At the ML-r²SCAN+rVV10 level, Fm-3m ZrN(100) on Pm-3m Ca3PN(110) (remark: this method failed a lab check) shows a work of separation (WoS) of 0.82 J/m^2.
At the ML model of the study of adsorption in HSE06 (starting from r²SCAN's structures) level, the SnFe7Lu21SrO45(100) surface (Pna21, orthorhombic) shows a H adsorption energy (HSE06) of -1.08 eV.